Rough figures, taken from calculations and perturbed at random

diamond-cubic C, migration of the silver interstitial, charge state 0, unpaired electrons: 3 by approximate DFT (r2SCAN) (remark: If the spin changes on the way, to 1 unpaired electrons, the barrier in r2SCAN could be as low as 4.51 eV; If the spin changes on the way, to 1 unpaired electrons, the barrier in HSE06 could be as low as 4.36 eV) → three-dimensional migration energy 6.5 eV
zinc-blende InP, migration of the gallium interstitial, charge state +1 by approximate hybrid DFT (HSE06) → three-dimensional migration energy 0.48 eV
ordered zinc-blende SiGe, migration of the nitrogen interstitial, charge state -1 by approximate DFT (r2SCAN) → three-dimensional migration energy 1.47 eV
bixbyite In2O3, diffusion of the Y_In-V_In complex, charge state -3 by approximate DFT (r2SCAN) → three-dimensional migration energy 1.99 eV
ordered ferroelectric HfZrO4, migration of the platinum interstitial, charge state 0 by approximate hybrid DFT (HSE06) → migration energy barrier along the [1 0 0] direction 0.83 eV
zinc-blende ZnSe, migration of the cobalt interstitial, charge state +1, unpaired electrons: 2 by approximate DFT (r2SCAN) → three-dimensional migration energy 0.69 eV
anatase TiO2, diffusion of the Al_Ti-V_Ti complex, charge state -5 by approximate DFT (r2SCAN) (remark: The guest and the vacancy have formal charges of one sign, so they may repel, and be kept together only by the definition) → (1 0 -1) in-plane migration barrier 1.95 eV
zinc-blende GaSb, migration of the phosphorus interstitial, charge state -1 by approximate hybrid DFT (HSE06) (remark: The final single points moved r2SCAN's barrier by +0.25 eV, so it depends on the k-points, or on which electronic state a run finds) → three-dimensional migration energy 0.57 eV
zinc-blende GaAs, migration of the germanium interstitial, charge state 0 by approximate DFT (r2SCAN) → three-dimensional migration energy 1.24 eV
3C-SiC, diffusion of the S_Si-V_Si complex, charge state +1, unpaired electrons: 1 by approximate DFT (r2SCAN) → three-dimensional migration energy 5.67 eV
rhombohedral LaAlO3, migration of the copper interstitial, charge state +2, unpaired electrons: 1 by approximate hybrid DFT (HSE06) → three-dimensional migration energy 1.8 eV
zinc-blende GaP, migration of the zinc interstitial, charge state 0 by approximate DFT (r2SCAN) → three-dimensional migration energy 1.09 eV